# Values estimated by a neural network for materials that may not exist (not first-principles results)

ML-r2SCAN+rVV10 gives non-crystalline Zn0.53B0.47O1.23 (remark: a learned potential made the glass) a mass density ρm of 3.97 g/cm3.
an ML model of a dielectric-dependent hybrid + SOC predicts that KNbO3/PbSn0.25Ti0.75O3 on AgTa0.25Sb0.75O3(001) (remark: this method failed a lab check) has a valence band offset Ev(KNbO3) − Ev(PbSn0.25Ti0.75O3) of -0.97 eV.
ML-r2SCAN gives the ZnS(110)–Ca5Au3 interface an energy per unit interface area of -1.86 J m-2.
ML-HSE06 predicts that CaFeS3 [P21/c] has a conduction-band effective mass of 2.06 m₀.
ML-r2SCAN+rVV10 gives Ti5H6O4Se3 [C2/c] a formation energy of -1.62 eV/atom.
ML-r2SCAN+rVV10 predicts that amorphous As15Ge26Se40S19 (remark: a learned potential made the glass) has a mass density ρm of 3.94 g/cm3.
ML-HSE06 with spin-orbit coupling where it matters, over all directions gives ordered In0.8Sc0.2N [P21] (carriers: electrons) a conduction-band effective mass of 0.157 m₀.
ML-r2SCAN gives CaPbLaBiO6 [P-1] a high-frequency dielectric constant ε∞ (r2SCAN) of 5.51.
ML-r2SCAN with HSE06 band edges gives the GaN(0001)–V interface (remark: this method failed a lab check) an Ec − EF at the interface of 0.45 eV.
ML-r2SCAN predicts that the Ge(001)–AuPb2 interface has an energy per unit interface area of 0.62 J m-2.
ML-r2SCAN+rVV10 gives ordered Sn0.25Si0.75Se [Pm] a mh* of 0.47 m₀.
ML-HSE06 + SOC predicts that the junction between AlP0.8125As0.1875 and GaP0.125As0.875 grown on AlAs(001) (remark: this method failed a lab check) has a conduction band offset Ec(GaAs0.875P0.125) − Ec(AlAs0.1875P0.8125) of 0.32 eV.